At the ML-r2SCAN+rVV10 level, ScAlSe₃ [R3m, #160] (at 300 kelvin) shows a phonon thermal conductivity of the isotopically pure crystal of 13 W/m-K.
At the ML-r2SCAN+rVV10 level, RaHfSe<sub>3</sub> [Pnma, No. 62] (temperature: 300) shows a directionally averaged lattice thermal conductivity κ<sub>l</sub> at 300 K for a monoisotopic composition (Peierls–Boltzmann equation, r2SCAN) of 1.3 W/m-K.